Formula; Space group; Method; Remark; Result
Mg2Ge; Fm-3m; ML-HSE06; -; predicted E_gap 0.47 eV
amorphous In17Ge28Se55; -; ML-r2SCAN+rVV10; a learned potential made the glass; Young's modulus 30.2 GPa